Machine-learning estimates, not calculations

When the potassium–hydrogen complex (K_Al–H_i) in wurtzite AlN (P6_3mc) is calculated with ML-hybrid DFT (HSE06), the pair binding energy for EF at midgap (positive if bound) is 2.56 eV.
We ran surrogate hybrid DFT (HSE06) on the magnesium–sodium complex (Mg_B–Na_i) in zinc-blende BN and found that its pair binding energy for (Mg_B-Na_i)¹⁺ from Mg_B⁰ + Na_i¹⁺ (positive if bound) is 0.87 eV.
We ran ML-predicted hybrid DFT (HSE06) on the yttrium–hydrogen complex (Y_Mo–H_i) in molybdenite (MoS2) (P6_3/mmc) and found that its pair binding energy for EF at the VBM (positive if bound) is 0.86 eV.
When the beryllium–hydrogen complex (Be_Al–H_i) in sapphire (Al2O3) is calculated with ML-estimated hybrid DFT (HSE06), the pair binding energy for (Be_Al-H_i)²⁺ from Be_Al¹⁺ + H_i¹⁺ (positive if bound) is 0.38 eV.
When the indium–nitrogen complex (In_La–N_O) in A-La2O3 is calculated with ML-hybrid DFT (HSE06), the pair binding energy for EF at the CBM (positive if bound) is -0.04 eV.
We ran ML-hybrid DFT (HSE06) on the rhenium–sulfur complex (Re_Zn–S_O) in B4 ZnO and found that its pair binding energy for (Re_Zn-S_O)³⁺ from Re_Zn³⁺ + S_O⁰ (positive if bound) is -0.14 eV.
When the fluorine–nickel complex (F_O–Ni_i) in beta-Ga2O3 (C2/m) is calculated with estimated hybrid DFT (HSE06), the pair binding energy for neutral defects (positive if bound) is 0.21 eV.
When the phosphorus–antimony complex (P_La–Sb_Al) in rhombohedral LaAlO3 is calculated with estimated hybrid DFT (HSE06), the pair binding energy for (P_La-Sb_Al)²⁻ from P_La²⁻ + Sb_Al⁰ (positive if bound) is 1.29 eV.
When the chromium–hydrogen complex (Cr_i–H_i) in α-quartz SiO2 (P3_221) is calculated with estimated hybrid DFT (HSE06), the pair binding energy for (Cr_i-H_i)⁰ from Cr_i¹⁺ + H_i¹⁻ (positive if bound) is 2.51 eV.
When Ca on Ga's site next to interstitial Mn in wurtzite GaN (P63mc) is calculated with estimated hybrid DFT (HSE06), the pair binding energy for EF at the CBM (positive if bound) is 0.38 eV.
We ran ML-estimated hybrid DFT (HSE06) on the boron–niobium complex (B_Si–Nb_Si) in zircon (ZrSiO4) and found that its pair binding energy for EF at midgap (positive if bound) is 0.54 eV.
When substitutional silver adjacent to a vanadium interstitial in diamond cubic Si is calculated with surrogate hybrid DFT (HSE06), the pair binding energy for (Ag_Si-vanadium_i)¹⁻ from Ag_Si¹⁻ + vanadium_i⁰ (positive if bound) is 1.91 eV.
We ran estimated hybrid DFT (HSE06) on the sodium–cobalt complex (Na_Zr–Co_i) in monoclinic ZrO2 (P2_1/c) and found that its pair binding energy for neutral defects (positive if bound) is 7.03 eV.
When Ge on Ca's site next to interstitial Ca in CaF2 (Fm-3m) is calculated with estimated hybrid DFT (HSE06), the pair binding energy for neutral defects (positive if bound) is 5.1 eV.
We ran surrogate hybrid DFT (HSE06) on the lithium–copper complex (Li_Be–Cu_i) in wurtzite BeO (P6_3mc) and found that its pair binding energy for (Li_Be-Cu_i)²⁺ from Li_Be⁰ + Cu_i²⁺ (positive if bound) is 1.69 eV.
When the bismuth–nickel complex (Bi_C–Ni_i) in cubic diamond (C) is calculated with surrogate hybrid DFT (HSE06), the pair binding energy for EF at midgap (positive if bound) is 0.88 eV.
When the arsenic–tantalum complex (As_Ga–Ta_Ga) in zinc-blende GaAs (F-43m) is calculated with surrogate hybrid DFT (HSE06), the pair binding energy for EF at the CBM (positive if bound) is 0.37 eV.
We ran ML-predicted hybrid DFT (HSE06) on the silicon–copper complex (Si_W–Cu_i) in tungstenite (WS2) (P6_3/mmc) and found that its pair binding energy for neutral defects (positive if bound) is 1.87 eV.
When the aluminum–hafnium complex (Al_Ti–Hf_Sr) in tetragonal SrTiO3 (I4/mcm) is calculated with ML-estimated hybrid DFT (HSE06), the pair binding energy for (Al_Ti-Hf_Sr)¹⁺ from Al_Ti¹⁻ + Hf_Sr²⁺ (positive if bound) is 0.1 eV.
We ran surrogate hybrid DFT (HSE06) on the boron–nitrogen complex (B_C–N_i) in 4H-SiC and found that its pair binding energy for neutral defects (positive if bound) is 2.21 eV.
When the barium–scandium complex (Ba_Hf–Sc_Si) in zircon-type HfSiO4 is calculated with estimated hybrid DFT (HSE06), the pair binding energy for (Ba_Hf-Sc_Si)⁰ from Ba_Hf⁰ + Sc_Si⁰ (positive if bound) is 0.69 eV.
When the carbon–nitrogen complex (C_Ti–N_i) in anatase TiO2 is calculated with ML-predicted hybrid DFT (HSE06), the pair binding energy for (C_Ti-N_i)²⁺ from C_Ti⁰ + N_i²⁺ (positive if bound) is 1.96 eV.
We ran ML-estimated hybrid DFT (HSE06) on Cl on As's site next to a vacancy of B in cubic BAs (F-43m) and found that its pair binding energy for (Cl_As-V_B)²⁻ from Cl_As⁰ + V_B²⁻ (positive if bound) is 2.92 eV.
We ran ML-predicted hybrid DFT (HSE06) on the antimony–lithium complex (Sb_Ge–Li_i) in diamond-cubic Ge and found that its pair binding energy for EF at midgap (positive if bound) is -0.3 eV.
When interstitial F next to interstitial Na in 2H-WSe2 (P63/mmc) is calculated with estimated hybrid DFT (HSE06), the pair binding energy for EF at the CBM (positive if bound) is 0.54 eV.
We ran ML-estimated hybrid DFT (HSE06) on a vacancy of Ge next to interstitial O in alpha-quartz GeO2 (P3121) and found that its pair binding energy for (V_Ge-O_i)²⁻ from V_Ge²⁻ + O_i⁰ (positive if bound) is 2.41 eV.
When Ta on Sn's site next to Y on Sn's site in rutile SnO2 (P42/mnm) is calculated with estimated hybrid DFT (HSE06), the pair binding energy for (Ta_Sn-Y_Sn)¹⁺ from Ta_Sn¹⁺ + Y_Sn⁰ (positive if bound) is 0.43 eV.
When Al on Ga's site next to O on P's site in zinc-blende GaP (F-43m) is calculated with ML-predicted hybrid DFT (HSE06), the pair binding energy for EF at the CBM (positive if bound) is 0.55 eV.
When Zr on Hf's site next to interstitial Na in monoclinic HfO2 (P21/c) is calculated with ML-hybrid DFT (HSE06), the pair binding energy for EF at the CBM (positive if bound) is 0.28 eV.
When the manganese–nitrogen complex (Mn_i–N_i) in B3 AlAs is calculated with ML-predicted hybrid DFT (HSE06), the pair binding energy for (Mn_i-N_i)¹⁺ from Mn_i¹⁺ + N_i⁰ (positive if bound) is 1.3 eV.
We ran ML-predicted hybrid DFT (HSE06) on Sb on Sn's site next to W on Sn's site in α-SnO (P4/nmm) and found that its pair binding energy for (Sb_Sn-W_Sn)¹⁺ from Sb_Sn¹⁺ + W_Sn⁰ (positive if bound) is 0.03 eV.
When the beryllium–beryllium complex (Be_Zn–Be_i) in zinc-blende ZnSe (F-43m) is calculated with estimated hybrid DFT (HSE06), the pair binding energy for (Be_Zn-Be_i)⁰ from Be_Zn⁰ + Be_i⁰ (positive if bound) is 0.45 eV.